Machine-learning estimates, not calculations

Calculations on the Tl (0001)/diamond-type C (110) interface with ML-predicted r2SCAN+rVV10 (remark: this method failed its lab check) yield an interface separation energy of 1.6 J/m^2.
With ML-predicted r2SCAN+rVV10, we obtain for Cmcm VB(111) on I4/mcm Co2B(211) a work of separation per unit area of 5.5 J/m^2.
With ML-predicted r2SCAN+rVV10, we obtain for Pmmn Cu3Al(100) on P42/mnm MnO2(101) (remark: this method failed a lab check: work of separation) a work of separation per unit area of 2.5 J/m^2.
With ML-predicted r2SCAN+rVV10, we obtain for the ZrTe2 (0001) (P-3m1)/LaMg3 (111) (Fm-3m) interface a work of separation per unit area of 1.4 J/m^2.
Calculations on Ag(111) on LaOCl(001) (matlockite structure) with ML-predicted r2SCAN+rVV10 (remark: this method failed a lab check: a work of adhesion's change between two substrates) yield an interface separation energy of 0.4 J/m^2.
Calculations on the CoB (001) (Pnma)/Zr5Si3 (0001) (P6_3/mcm) interface with ML-predicted r2SCAN+rVV10 yield a work of separation per unit area of 4.2 J/m^2.
With ML-predicted r2SCAN+rVV10, we obtain for the Mg (10-11) (P6_3/mmc)/MoO2 (100) (P4_2/mnm) interface a work of separation per unit area of 2.2 J/m^2.
With ML-predicted r2SCAN+rVV10, we obtain for the MgCu2 (100) (Fd-3m)/Ba2ZrS4 (001) (I4/mmm) interface (remark: this method failed a lab check: work of separation) a work of separation per unit area of 1.4 J/m^2.
With ML-predicted r2SCAN+rVV10, we obtain for the LaRhO3 (110) (Pnma)/MgB9N (0001) (R-3m) interface a work of separation per unit area of 2.5 J/m^2.
Calculations on the YPt2 (111) (Fd-3m)/VRh3 (100) (Pm-3m) interface with ML-predicted r2SCAN+rVV10 yield a work of separation per unit area of 4.4 J/m^2.
With ML-predicted r2SCAN+rVV10, we obtain for the CuAu3 (110) (Pm-3m)/CaI2 (0001) (P-3m1) interface (remark: this method failed a lab check: work of separation) a work of separation per unit area of 0.4 J/m^2.
Calculations on the Ir3Si (101) (I4/mcm)/NbAu2 (10-10) (P6/mmm) interface with ML-predicted r2SCAN+rVV10 yield a work of separation per unit area of 5.6 J/m^2.
With ML-predicted r2SCAN+rVV10, we obtain for the In (101) (I4/mmm)/NbB (001) (Cmcm) interface a work of separation per unit area of 2.5 J/m^2.
With ML-predicted r2SCAN+rVV10, we obtain for the Ru (10-10) (P6_3/mmc)/CaWO4 (101) (I4_1/a) interface (remark: this method failed a lab check: work of separation) a work of separation per unit area of 1 J/m^2.
Calculations on the LiCl (100) (Fm-3m)/BaSe (100) (Fm-3m) interface with ML-predicted r2SCAN+rVV10 yield a work of separation per unit area of 0.3 J/m^2.
With ML-predicted r2SCAN+rVV10, we obtain for the Na (110)/Ta-terminated Ta2N (10−11) interface (remark: this method has passed no lab check, and failed one on pairs that react) an interface separation energy of 1.6 J/m^2.